Predictions of a model fitted to DFT for materials that may not exist (not simulated directly).

Calculations on La$_8$Ge$_2$Mo$_3$O$_{25}$ (I$\bar{4}$, no. 82) with ML-DFT-r2SCAN (remark: without LO-TO splitting) yield a highest zone-center phonon frequency of 886 cm-1.
Calculations on Zr$_5$Ti$_{10}$C$_{13}$Se$_4$ (P3, no. 143) with ML-DFT-r2SCAN yield a formation energy of -1.03 eV/atom.
Calculations on a (110)-oriented surface of Ta$_7$AsO$_{16}$ (P4/m, no. 83) (from the bulk band edges) with ML-DFT-r2SCAN yield an ionization energy of 6.14 eV.
Calculations on Li$_2$EuGeS$_4$ (I$\bar{4}$2m, no. 121) with an ML model of an optimally tuned hybrid with spin-orbit coupling yield an estimated band gap of 2.64 eV.